PdCu3 on CdSe(000-1) by ML-r2SCAN with HSE06 band edges (remark: this method failed a lab check) → electron barrier 0.10 eV
ScNi₂Ga/ZnS(001) interface by ML-r2SCAN with HSE06 band edges (remark: this method failed a lab check) → electron barrier 0.82 eV
ErAu₂/AlGaN₂(10-10) interface by ML-r2SCAN with HSE06 band edges (remark: this method failed a lab check; 4f levels left out) → electron barrier 1.73 eV
NbC/c-BN(110) interface by ML-r2SCAN with HSE06 band edges (remark: this method failed a lab check) → electron barrier 2.90 eV
NbGe₂/SiGe(001) interface by ML-r2SCAN with HSE06 band edges (remark: this method failed a lab check) → electron barrier 0.68 eV
HfZn₂/Si(111) interface, with interfacial S by ML-r2SCAN with HSE06 band edges (remark: this method failed a lab check) → electron barrier 0.39 eV
AuPb₂/GaN(000-1) interface by ML-r2SCAN with HSE06 band edges (remark: this method failed a lab check) → electron barrier 2.10 eV
Rh2P on c-BN(001) by ML-r2SCAN with HSE06 band edges (remark: this method failed a lab check) → electron barrier 3.48 eV
SrGe/CdTe(001) interface by ML-r2SCAN with HSE06 band edges (remark: this method failed a lab check) → electron barrier -0.13 eV
Pt₂Ga₃/Ge(001) interface by ML-r2SCAN with HSE06 band edges (remark: this method failed a lab check) → electron barrier 0.65 eV
TiAl₂/ZnO(0001) interface by ML-r2SCAN with HSE06 band edges (remark: this method failed a lab check) → electron barrier -0.80 eV
TaMoN/GaAs(001) interface by ML-r2SCAN with HSE06 band edges (remark: this method failed a lab check) → electron barrier 0.63 eV
ZrRuSi/Ga₂AsP(110) interface by ML-r2SCAN with HSE06 band edges (remark: this method failed a lab check) → electron barrier 0.93 eV
WIr₃/4H-SiC(000-1) interface by ML-r2SCAN with HSE06 band edges (remark: this method failed a lab check) → electron barrier 1.05 eV
TiS/SiGe(001) interface by ML-r2SCAN with HSE06 band edges (remark: this method failed a lab check) → electron barrier 0.68 eV
ZrNi2Ga on AlN(0001) by ML-r2SCAN with HSE06 band edges (remark: this method failed a lab check) → electron barrier 2.54 eV
Zr3In on SiGe(110) by ML-r2SCAN with HSE06 band edges (remark: this method failed a lab check) → electron barrier 0.52 eV
TiOs/Si(001) interface, with interfacial Mg by ML-r2SCAN with HSE06 band edges (remark: this method failed a lab check) → electron barrier 0.34 eV
LaPd₃/InAlAs₂(001) interface by ML-r2SCAN with HSE06 band edges (remark: this method failed a lab check) → electron barrier 0.44 eV
Sn₄As₃/4H-SiC(000-1) interface by ML-r2SCAN with HSE06 band edges (remark: this method failed a lab check) → electron barrier 2.08 eV
ScAg/AlGaN₂(10-10) interface by ML-r2SCAN with HSE06 band edges (remark: this method failed a lab check) → electron barrier 1.42 eV
HfH₂/4H-SiC(000-1) interface by ML-r2SCAN with HSE06 band edges (remark: this method failed a lab check) → electron barrier 1.70 eV
Er₅Si₃/Si(110) interface by ML-r2SCAN with HSE06 band edges (remark: this method failed a lab check; 4f levels left out) → electron barrier 0.36 eV
HfGe on 3C-SiC(001) by ML-r2SCAN with HSE06 band edges (remark: this method failed a lab check) → electron barrier 0.35 eV